Tb3OsO7 (Cmcm), (150) surface by ML-DFT (r2SCAN) (remark: 4f levels left out) -> ionization potential (IP) 4.91 eV
BeGeS3 (P4_2/mnm, #136), (110) slab by ML-r²SCAN+rVV10 -> ionization potential (IP) 6.42 eV
CoInBaO4 (P2/m), (001) surface by ML-DFT (r2SCAN) -> ionization potential (IP) 3.14 eV
LaAg3S3 (R-3, #148), (11-23) slab by ML-DFT (r2SCAN) -> ionization potential (IP) 5.13 eV
SnIrSe (Pbca, #61), (100) slab by ML-r²SCAN+rVV10 -> ionization potential (IP) 5.18 eV
Na3OI (P63/mmc), (10-10) surface by ML-r²SCAN+rVV10 -> ionization potential (IP) 4.26 eV
Ca5VP4 (P3m1, #156), (11-20) slab by ML-r²SCAN+rVV10 -> ionization potential (IP) 3.03 eV
LaBi3Se6 (C2), (22-1) surface by ML-r²SCAN+rVV10 -> ionization potential (IP) 5.33 eV
C16H14N4O4 (P-1, #2), (10-1) slab by ML-r²SCAN+rVV10 -> ionization potential (IP) 5.45 eV
Nd2Si2O7 (Fd-3m, #227), (110) slab by ML-DFT (r2SCAN) (remark: 4f levels left out) -> ionization potential (IP) 5.15 eV
VRb2O2 (C2/c), (111) surface by ML-r²SCAN+rVV10 -> ionization potential (IP) 1.53 eV
Mg2Be3Te5 (P2_1, #4), (30-4) slab by ML-DFT (r2SCAN) -> ionization potential (IP) 5.82 eV
CaAlBO4 (Pnma, #62), (010) slab by ML-r²SCAN+U -> ionization potential (IP) 5.16 eV
InHf3N5 (C2/m), (20-1) surface by ML-DFT (r2SCAN) -> ionization potential (IP) 5.06 eV
Cs2Hf2Ti2O9 (P2/c, #13), (11-1) slab by ML-r²SCAN+rVV10 -> ionization potential (IP) 5.44 eV
SmAg2InGe2O10 (C2), (100) surface by ML-DFT (r2SCAN) (remark: 4f levels left out) -> ionization potential (IP) 6.91 eV
KIrSe2 (C2/c, #15), (100) slab by ML-DFT (r2SCAN) -> ionization potential (IP) 3.09 eV
Co2TiO3(TeO3) (P-3, #147), (0001) slab by ML-r²SCAN+U+rVV10 -> ionization potential (IP) 5.50 eV
Mn2V3O8 (C2/m), (20-1) surface by ML-DFT (r2SCAN) -> ionization potential (IP) 4.77 eV
NaHP2O6 (C2/c, #15), (010) slab by ML-DFT (r2SCAN) -> ionization potential (IP) 8.16 eV
Na2HgCl4 (Fd-3m, #227), (100) slab by ML-r²SCAN+rVV10 -> ionization potential (IP) 7.36 eV
BaPd(CN2)2 (I-42d, #122), (102) slab by ML-DFT (r2SCAN) -> ionization potential (IP) 4.87 eV
Te2S (Cm, #8), (120) slab by ML-r²SCAN+rVV10 -> ionization potential (IP) 5.15 eV
GaGe3C3N (R3m, #160), (01-18) slab by ML-DFT (r2SCAN) -> ionization potential (IP) 5.25 eV
Mn2P2S6 (P2_1/c, #14), (110) slab by ML-DFT (r2SCAN) -> ionization potential (IP) 6.03 eV
LuInS3 (P6_3cm, #185), (11-20) slab by ML-DFT (r2SCAN) -> ionization potential (IP) 6.21 eV
Ba2SrCa2Sn2N6 (C2/c, #15), (100) slab by ML-DFT (r2SCAN) -> ionization potential (IP) 2.45 eV
AgCd2AlSe4 (Cm, #8), (010) slab by ML-DFT (r2SCAN) -> ionization potential (IP) 5.79 eV
ZrO2 (C2/m), (201) surface by ML-DFT (r2SCAN) -> ionization potential (IP) 7.05 eV
Y2CrO6 (P-1, #2), (210) slab by ML-DFT (r2SCAN) -> ionization potential (IP) 6.90 eV
HfW2S8 (C2/c, #15), (112) slab by ML-DFT (r2SCAN) -> ionization potential (IP) 6.11 eV
SrSnGe3S9 (P-6c2, #188), (11-22) slab by ML-DFT (r2SCAN) -> ionization potential (IP) 5.76 eV